Estimates for ideal, clean interfaces

Within ML-r2SCAN+rVV10, Pm-3n Nb3Ge(100) on F-43m BN(100) (remark: this method failed a lab check: work of separation) is found to have an ideal work of separation (W_sep) of 4.12 J m⁻².